Estimates, from a fitted model

Columns: ML-estimated static dielectric constant ε(0); ML-estimated formation enthalpy [eV/at.]; ML-estimated bulk modulus K [GPa]; ML-estimated volume per atom [Å³]; ML-estimated Vickers hardness [HV]
BePGeO5K is 6.9 -2.5 67 12.79 693
CuRbF3 is 7.0 -2.4 49 14.40 240
LaCl2.7I0.3 (#33) is 10.3 -2.7 36 28.2 120
LiSON (#57) is 5.8 -0.8 25 13.60 150
Y2MnS4 is 12.2 -2.0 73 23.8 310
Zn0.2Cu0.8O is 10.1 -0.9 120 10.82 470
MgGeAs2 is 12.2 -0.34 63 24.3 565
Mn2SeO is 15.6 -1.3 67 16.94 250
Cs4Zn2PtF12 is 6.1 -2.6 31 17.73 220
Tm2Gd4S6O27 is 8.6 -2.7 77 13.05 440
ZnMnNd2O6 (#14) is 21.7 -2.9 170 11.60 900
Mg4Sb2O9 (#165) is 9.1 -2.5 150 10.75 900
SmYO3 is 20.9 -3.9 150 14.46 762
Pb0.5Sn0.5Se is 181 -0.46 48 27.7 54
RbFeP4W2Se14 is 10.2 -0.41 25 25.9 230
Ba4SbAsO is 28.4 -1.7 38 34.0 230